Machine-learning estimates, not calculations

- θ-Al2O3, nearest-neighbor Si(Al)–Ta(Al) pair: ML-predicted HSE06 binding energy (positive if they attract) (Si_Al(+1) + Ta_Al(0) → Si_Al–Ta_Al(+1)) 0.26 eV
- monoclinic HfO2 (space group P21/c), nearest-neighbor La(Hf)–Li(Hf) pair: ML-predicted HSE06 binding energy (positive if they attract) (between neutral defects) 1.52 eV